At the ML-r2SCAN shifted to the HSE06 gap level, La5TlTe8 in I-4, no. 82 shows an estimated absorption threshold measured from the band-gap energy of 0.382 eV.
According to ML-r2SCAN+rVV10, Pm-3n Nb3Pt(100) on P4/mmm SrNb4O6(001) has a work function of the film minus that of the substrate of 1.25 eV.